ML-r2SCAN meta-GGA predicts that the IrV–a-HfO2 interface (remark: a learned potential made the glass) has an unrelaxed work of separation of 3.2 J m⁻².
ML-r2SCAN with hybrid band edges gives an a-Sm0.6Ca0.4O1.11N0.12 gate dielectric on GaN (remark: a learned potential made the glass; this method failed a lab check; 4f levels left out) a conduction band offset (insulator relative to the semiconductor) of 0.9 eV.
ML-r2SCAN+rVV10 gives glassy (HfO2)0.714(WO3)0.205(La2O3)0.081 (remark: a learned potential made the glass) a mass density (ρ) of 8.1 g/cm^3.
ML-r2SCAN+rVV10 with HSE06 band edges predicts that cubic Al (111)/rhombohedral RbSmS2 (0001) (remark: this method failed a lab check; 4f levels left out) has an electron injection barrier of 2.8 eV.
ML-r2SCAN meta-GGA gives TiV3Al2C2 (P3m1) a bulk elastic modulus of 177 GPa.
ML-r2SCAN meta-GGA gives monoclinic NpAlBaO5 (C2/c) an ε_inf of 4.1.
ML-r2SCAN meta-GGA gives the PtBa–a-ZrO2 interface (remark: a learned potential made the glass) an unrelaxed work of separation of 2.0 J m⁻².
ML-r2SCAN+rVV10 with HSE06 band edges predicts that cubic Nb (100)/cubic BN (100) (remark: this method failed a lab check) has an electron injection barrier of 2.9 eV.
ML-r2SCAN+rVV10 gives cubic Cr2MgO4 (Fd-3m) a directionally averaged lattice thermal conductivity κl at 300 K for a monoisotopic composition (Peierls–Boltzmann equation, r2SCAN) of 60 W/mK.
ML-r2SCAN meta-GGA predicts that monoclinic ErNa3O3 (C2/m) has a shear modulus of elasticity of 38 GPa.
ML-r2SCAN meta-GGA gives orthorhombic Mo3Zn8Mg4Sr3N16 (Pna2_1) an estimated E_gap of 2.3 eV.
ML-r2SCAN meta-GGA gives the Si_Cu–Cu_Si double antisite in hexagonal Cu3SiSe4 (P6_3/m) (charge: 0) a formation energy of a close antisite pair of 1.6 eV.
ML-r2SCAN+rVV10 gives monoclinic C8H16I4S2Te (P2_1/c) an effective hole mass of 2.2 m₀.
ML-r2SCAN meta-GGA gives monoclinic Mo4CuSc2KO16 (C2/c) a CBM effective mass of 4 m₀.
ML-r2SCAN meta-GGA gives amorphous 46HfO<sub>2</sub>–25TiO<sub>2</sub>–15ZrO<sub>2</sub>–14GeO<sub>2</sub> (mol%) (remark: a learned potential made the glass) a low-frequency dielectric constant of 19.
ML-r2SCAN meta-GGA predicts that rhombohedral Mo2AgYO8 (R3) has an estimated E_gap of 2.7 eV.